Estimated by a model fitted to DFT

[ML-r2SCAN+rVV10] Mo(100) [Im-3m] on top of Zr2Si(001) [I4/mcm]: work of separation = 4.51 J/m²
[ML-r2SCAN+rVV10] LaPd3(111) [Pm-3m] on top of ZnFe2O4(111) [Fd-3m] (remark: this method failed a lab check: work of separation): work of separation = 2.57 J/m²
[ML-r2SCAN+rVV10] R-3m Bi4Se3(0001) on Pm-3m ErMg(100): work of separation = 3.04 J/m²
[ML-r2SCAN+rVV10] R-3m NiBr2(0001) on Fdd2 Ag2O3(010): work of separation = 0.41 J/m²
[ML-r2SCAN+rVV10] Cmcm ZrSi2(010) on Fm-3m Co2MnGe(100): work of separation = 4.59 J/m²
[ML-r2SCAN+rVV10] TiSi2(001) [Fddd] on top of TmAu(111) [Pm-3m]: work of separation = 2.8 J/m²
[ML-r2SCAN+rVV10] MoC(10-10) [P-6m2] on top of Ti2AlN(0001) [P6_3/mmc]: work of separation = 6.49 J/m²
[ML-r2SCAN+rVV10] GaAs(110) [F-43m] on top of Rb2PbCl6(110) [Fm-3m]: work of separation = 0.81 J/m²
[ML-r2SCAN+rVV10] Cr(100) [Im-3m] on top of BaHCl(001) [P4/nmm] (remark: this method failed a lab check: work of separation): work of separation = 0.29 J/m²
[ML-r2SCAN+rVV10] AlInN2(010) [Pmc2_1] [wurtzite (10-10)] on top of Si2N2O(100) [Cmc2_1]: work of separation = 2.61 J/m²
[ML-r2SCAN+rVV10] TaP(001) [I4_1md] on top of SrO(100) [Fm-3m] (remark: this method failed a lab check: work of separation): work of separation = 1.46 J/m²
[ML-r2SCAN+rVV10] PtSn(10-10) [P6_3/mmc] on top of Mo3Te4(11-20) [R-3]: work of separation = 0.87 J/m²
[ML-r2SCAN+rVV10] TaS2(0001) [P6_3/mmc] on top of FeNi3(110) [Pm-3m]: work of separation = 2.17 J/m²
[ML-r2SCAN+rVV10] AuZn(110) [Pm-3m] on top of Sr2SnS4(010) [Ama2] (remark: this method failed a lab check: work of separation): work of separation = 0.65 J/m²
[ML-r2SCAN+rVV10] Zr(10-11) [P6_3/mmc] on top of WS2(0001) [P6_3/mmc] (remark: this method failed a lab check: work of separation): work of separation = 1.97 J/m²
[ML-r2SCAN+rVV10] Ag(001) deposited on ε-TaN-type TaN(10−11) (remark: this method has passed no lab check, and failed one on pairs that react): work of separation = 2.02 J/m²
[ML-r2SCAN+rVV10] BaAl2Te4(100) [P4/nbm] on top of BaAu2P4(001) [Fddd]: work of separation = 0.61 J/m²
[ML-r2SCAN+rVV10] Ba2SnO4(001) [I4/mmm] on top of BaSe(100) [Fm-3m]: work of separation = 0.41 J/m²
[ML-r2SCAN+rVV10] BaZrN2(001) [P4/nmm] on top of BiOCl(001) [P4/nmm]: work of separation = 0.52 J/m²
[ML-r2SCAN+rVV10] Ir2Si(100) [Pnma] on top of TiAl3(001) [I4/mmm]: work of separation = 5.51 J/m²
[ML-r2SCAN+rVV10] I4/mcm TiSb2(110) on I-4 InPS4(100) (remark: this method failed a lab check: work of separation): work of separation = 1.16 J/m²
[ML-r2SCAN+rVV10] Au(110) [Fm-3m] on top of YB2(10-11) [P6/mmm]: work of separation = 2.78 J/m²
[ML-r2SCAN+rVV10] CoSn2(110) [I4/mcm] on top of BaGeF6(11-20) [R-3m] (remark: this method failed a lab check: work of separation): work of separation = 0.32 J/m²
[ML-r2SCAN+rVV10] P-421c Pd4Se(100) on Pm-3m Ti3AlN(110): work of separation = 5.32 J/m²